Surrogate-model predictions

Compound & Symmetry & System & Theory & Result \\
\hline
HfO2 & Pca21 & N on O's site next to interstitial N & ML-predicted DFT-HSE06 & association energy (Fermi level at the host's own trapped hole's level, positive means attraction) -3.37 eV \\
Si & - & Zn at a substitutional site next to interstitial Cl (Zn$_{Si}$–Cl$_{i}$) & ML-predicted DFT-HSE06 & association energy (Zn$_{Si}^{×}$ + Cl$_{i}^{•}$ -> (Zn$_{Si}$-Cl$_{i}$)$^{•}$, positive means attraction) 1.24 eV \\
CuAu-type InGaAs$_2$ & - & Mn substitutional on Ga next to a Si substitutional on In (MnGa–SiIn), an ordered alloy & ML-DFT-HSE06 & association energy (E$_F$ at midgap, positive means attraction) 0.32 eV \\
beta-Ga2O3 & C2/m & Li on Ga's site next to W on Ga's site & estimated DFT-HSE06 & association energy (Li$_{Ga}$′′ + W$_{Ga}^{•••}$ -> (Li$_{Ga}$-W$_{Ga}$)$^{•}$, positive means attraction) 2.78 eV \\